Surrogate-model predictions for materials that may not exist (not first-principles results).

When a F-on-O substitution in Tb3ONSe2 [C2/m, No. 12] is calculated with ML-DD-RSH-CAM (remark: further charges may be stable; 4f levels left out), the ε(1+/0) − Ev is 3.29 eV. We ran ML-DD-RSH-CAM on a F-on-O substitution in (N2)(N2O4) [P42/mnm, No. 136] (remark: further charges may be stable) and found that its ε(1+/0) − Ev is 3.28 eV.